Rough figures, taken from calculations and perturbed at random

alpha-quartz SiO2 [P3_221], N-Na pair (N_O–Na_i) | approximate HSE | (+1/0) defect level above the top of the valence band: 2.31 eV
4H-SiC [P63mc], Mg on Si's site next to P on C's site | approximate HSE | (+2/+1) defect level below the bottom of the conduction band: 3.25 eV
AlN, migration of the Ta interstitial, +2 charge state, unpaired electrons: 1 | approximate HSE | (0 0 1) in-plane migration barrier: 1.92 eV
rutile GeO2, vacancy-H pair (V_O–H_i) | approximate HSE | E_b for V_O•• + H_i• ⇌ (V_O–H_i)••• (positive means attraction): -0.45 eV
sapphire (Al2O3), Ga-vacancy pair (Ga_Al–V_O) | approximate HSE | (−1/−2) defect level above the top of the valence band: 7.44 eV
HfZrO4 [Pc], O vacancy, an ordered alloy | approximate HSE | (0/−1) defect level above the top of the valence band: 4.99 eV
monoclinic HfO2, Sr-Li pair (Sr_Hf–Li_i) | approximate HSE (remark: the host may rearrange around Sr_Hf–Li_i(+1)) | (+1/−1) defect level above the top of the valence band: 1.49 eV
TiO2 [P42/mnm], Br migration by the interstitial mechanism, rutile, charge +1 | approximate r²SCAN | three-dimensional migration energy: 0.72 eV
hexagonal La2O3 [P-3m1], N-vacancy pair (N_O–V_La) | approximate HSE | (+2/+1) defect level above the top of the valence band: 2.33 eV
ZnTe, Al-Al pair (Al_Zn–Al_Zn) | approximate HSE | E_b for Al_Zn• + Al_Zn• + 2 e⁻ ⇌ (Al_Zn–Al_Zn)× (positive means attraction): 0.17 eV
cubic C [Fd-3m], Mg-S pair (Mg_C–S_C) | approximate HSE | E_b for neutral defects (positive means attraction): 7.43 eV
GaN, In-H pair (In_Ga–H_i) | approximate HSE | E_b for In_Ga× + H_i′ ⇌ (In_Ga–H_i)′ (positive means attraction): 0.25 eV
ZnSe, Zn vacancy | approximate HSE | (0/−1) defect level below the bottom of the conduction band: 1.7 eV
Cu2O [Pn-3m], Zn on Cu's site next to interstitial H | approximate HSE | E_b for Zn_Cu• + H_i• ⇌ (Zn_Cu–H_i)•• (positive means attraction): -0.22 eV
zinc-blende GaSb [F-43m], Te on Sb's site next to a vacancy of Ga | approximate HSE | (0/−1) defect level above the top of the valence band: -0.45 eV
zircon (ZrSiO4), Al-vacancy pair (Al_Si–V_O) | approximate HSE | E_b for Al_Si′ + V_O′ ⇌ (Al_Si–V_O)′′ (positive means attraction): -0.86 eV